Task: estimate the ML-r2SCAN+rVV10 result for GaS(0001) (P63/mmc) covered by K2Se(110) (Fm-3m).
Answer: shortest distance across 3.36 Å

Q: What does ML-r2SCAN+rVV10 give for TiSi2(001) (Fddd) covered by KH(100) (Fm-3m)?
A: The shortest distance across is 1.83 Å.

Q: What does ML-r2SCAN+rVV10 give for Ta2AlC(0001) (P63/mmc) covered by Li(100) (Im-3m), lattice match 2?
A: The shortest distance across is 2.71 Å.

Q: What does ML-r2SCAN+rVV10 give for AuSn(10-11) (P63/mmc) covered by CaAl4O7(110) (C2/c)?
A: The shortest distance across is 2.05 Å.

Task: estimate the ML-r2SCAN+rVV10 result for I41/amd Sn(100) on Fm-3m NaCl(110), fit 3.
Answer: shortest distance across 3.22 Å

Q: What does ML-r2SCAN+rVV10 give for GdTaO4(001) (P2/c) covered by WSi2(101) (I4/mmm)?
A: The shortest distance across is 1.69 Å.

Q: What does ML-r2SCAN+rVV10 give for Bi2O2Te(101) (I4/mmm) covered by NdMg2(111) (Fd-3m)?
A: The shortest distance across is 1.98 Å.

Q: What does ML-r2SCAN+rVV10 give for InS(100) (Pnnm) covered by Al2O3(100) (C2/m)?
A: The shortest distance across is 2.81 Å.

Task: estimate the ML-r2SCAN+rVV10 result for WSe2(0001) (P63/mmc) covered by Li2ZrF6(10-10) (P-31m).
Answer: shortest distance across 3.02 Å

Task: estimate the ML-r2SCAN+rVV10 result for P6/mmm MgB2(10-11) on P63/mmc Tc(10-11), fit 3.
Answer: shortest distance across 2.15 Å

Task: estimate the ML-r2SCAN+rVV10 result for ZrO2(111) (Fm-3m) covered by Ni2In3(0001) (P-3m1).
Answer: shortest distance across 2.14 Å

Task: estimate the ML-r2SCAN+rVV10 result for P4/mmm CoPt(101) on P-3m1 Ta2C(0001).
Answer: shortest distance across 2.59 Å

Q: What does ML-r2SCAN+rVV10 give for SrV2O6(100) (Pnma) covered by Sn(100) (I41/amd)?
A: The shortest distance across is 2.18 Å.

Task: estimate the ML-r2SCAN+rVV10 result for Bi2Te3(0001) (R-3m) covered by ZnGa2O4(100) (Fd-3m).
Answer: shortest distance across 2.66 Å

Q: What does ML-r2SCAN+rVV10 give for SnNb2O6(100) (C2/c) covered by NiS(10-11) (R3m)?
A: The shortest distance across is 2.15 Å.

Q: What does ML-r2SCAN+rVV10 give for Fm-3m K2O(111) on P21/c SrBiO3(010)?
A: The shortest distance across is 2.42 Å.

Task: estimate the ML-r2SCAN+rVV10 result for ScSi(111) (Cmcm) covered by ZnSe(110) (F-43m).
Answer: shortest distance across 2.35 Å

Q: What does ML-r2SCAN+rVV10 give for MoSe2(0001) (P63/mmc) covered by PdCoO2(01-12) (R-3m)?
A: The shortest distance across is 2.72 Å.

Task: estimate the ML-r2SCAN+rVV10 result for CuAlS2(101) (I-42d) covered by Zr2N2S(0001) (P63/mmc).
Answer: shortest distance across 1.89 Å

Q: What does ML-r2SCAN+rVV10 give for Si(111) (Fd-3m) covered by Bi2Ti4O11(20-1) (C2/c), lattice match 3?
A: The shortest distance across is 1.64 Å.

Q: What does ML-r2SCAN+rVV10 give for Ba2PCl(0001) (R-3m) covered by TaS2(0001) (P63/mmc)?
A: The shortest distance across is 2.93 Å.

Q: What does ML-r2SCAN+rVV10 give for Ag3PS4(010) (Pmn21) covered by TiO2(100) (P42/mnm)?
A: The shortest distance across is 2.44 Å.

Task: estimate the ML-r2SCAN+rVV10 result for Pm-3m PrMg(110) on F-43m ZnTe(110).
Answer: shortest distance across 2.76 Å

Q: What does ML-r2SCAN+rVV10 give for ZrO2(100) (P42/nmc) covered by KGa3(112) (I-4m2)?
A: The shortest distance across is 1.95 Å.